# Properties predicted by machine learning (not calculations)

With ML-r²SCAN, we obtain for Ni2ZrBi in P63/mmc a ρ(300 K) of 47 μΩ cm.